These calculated values have been blurred a little, so none is exact.

The approximate r2SCAN+rVV10 with HSE06 band edges number for the band offset VBM(WS₂) − VBM(MgAl₂S₄) of MgAl2S4 on WS2 (remark: this method failed a lab check: barrier for holes) is about 0.71 eV.
[approximate r2SCAN+rVV10 with HSE06 band edges] The band offset CBM(ZrSeS) − CBM(PdSe₂) for ZrSeS/PdSe₂ bilayer is -1.15 eV.
Next is Cu_i at the Si₀.₇₅Ge₀.₂₅/Si(001) heterointerface (1.69×10¹⁴/cm²) (remark: the alloy is an ordered stand-in), where approximate HSE06 puts the interstitial site energy in the bulk-like region of Si₀.₇₅Ge₀.₂₅, referenced to the main interfacial site at about 0.1 eV.
Question: For a La-for-Hf substitution (La_{Hf}) in HfZrO₄ (Pc, ordered alloy) (remark: the host may rearrange around La_Hf(+1)), what is the charge-state transition level (0/+) referenced to the VBM in approximate r2SCAN? Answer: 0.30 eV.
The approximate HSE06 + SOC change in electron Schottky barrier height for the arsenic dopant replacing silicon at site 1 of atomic plane 5 (coordinated by 4 Si) at the interface between silicon and amorphous Mo₀.₃₃Si₀.₆₇, sample 1 is about -0.8 eV.
Using approximate PBE0, we find that the charge-state transition level (0/+) referenced to the VBM for F on O's site next to Ge on Si's site in alpha-quartz SiO2 (P3221) is 4.67 eV.
The p-type Schottky barrier height that approximate r2SCAN with HSE06 band edges assigns to crystalline ZrC on amorphous HfO2 with 2 O/nm² between them (remark: a learned potential made the glass; doubtful) is about 4.3 eV.
Property: band offset CBM(AlAs) − CBM(ZnSe₀.₉₃₇₅Te₀.₀₆₂₅); system: ZnSe0.9375Te0.0625/AlAs on Ge(110) (remark: this method failed a lab check: barrier for electrons); approximate HSE06 + SOC value: -0.02 eV.
The approximate HSE06 number for the charge-state transition level (−/0) under the CBM of a pair made of a B-for-Al substitution and a Zr-for-Al substitution (B_{Al}–Zr_{Al}) in 2H-AlN is 0.31 eV.
For vacancy-assisted diffusion of substitutional Ru on Rh sites in Rh (Fm3̄m, fcc), approximate r2SCAN gives the solute-vacancy binding energy (positive = attractive) as about 0.03 eV.
The E_bind (neutral defects, positive means attraction) obtained with approximate HSE06 for a pair made of a Si-on-C antisite defect and a N interstitial (Si_{C}–Nᵢ) in 4H-SiC (remark: Si_C–N_i(0) is lower with its parts further apart; Si_C–N_i can rearrange into a lower defect; N_i can rearrange into a lower defect) is about 0.2 eV.
The approximate r2SCAN with HSE06 band edges data give the n-type Schottky barrier height for Ge(111) with a NbB₂ overlayer (remark: this method failed its lab check) as 0.9 eV.
Applied to a pair made of a Ge-for-Ga substitution and a Zn-for-Ga substitution (Ge_{Ga}–Zn_{Ga}) in monoclinic Ga₂O₃, approximate HSE06 gives the E_bind (neutral defects, positive means attraction) as 3.69 eV.
